ML-r2SCAN+rVV10 predicts that the (001) surface of Cs2CaCl4 (I4/mmm) has a VBM depth below vacuum of 6.51 eV.
ML-DFT (r2SCAN) predicts that the (012) surface plane of Sr$_2$GeO$_4$ (Pnma) has a VBM depth below vacuum of 4.85 eV.
ML-r2SCAN+rVV10 gives the (0001) surface of CaZn5Te5S (R3m) a VBM depth below vacuum of 5.10 eV.
ML-DFT (r2SCAN) gives the (10$\bar{1}$1) surface plane of Tl$_2$Ti(IO$_3$)$_6$ (R$\bar{3}$) a VBM depth below vacuum of 6.50 eV.
ML-DFT (r2SCAN) gives the (100) surface of CsZr2Hf3NbO13 (P21/m) a VBM depth below vacuum of 4.74 eV.
ML-r2SCAN+rVV10 predicts that the (001) surface of CaO (P4/nmm) has a VBM depth below vacuum of 4.29 eV.
ML-DFT (r2SCAN) gives the (010) surface of Cd3TeS2 (Cc) a VBM depth below vacuum of 5.93 eV.
ML-DFT (r2SCAN) predicts that the (10-11) surface of Pr2MoO6 (P-3m1) (remark: 4f levels left out) has a VBM depth below vacuum of 6.58 eV.
ML-r2SCAN+rVV10 gives the (010) surface plane of CuBr (Cmcm) a VBM depth below vacuum of 5.02 eV.
ML-r2SCAN+rVV10 gives the (001) surface plane of GeO$_2$ (Pnma) a VBM depth below vacuum of 8.31 eV.
ML-r2SCAN+rVV10 predicts that the (20$\bar{2}$3) surface plane of SiC (P$\bar{6}$m2) has a VBM depth below vacuum of 5.34 eV.
ML-DFT (r2SCAN) predicts that the (10$\bar{2}$) surface plane of Nd$_6$O$_7$Te$_2$ (P2/m) (remark: 4f levels left out) has a VBM depth below vacuum of 4.09 eV.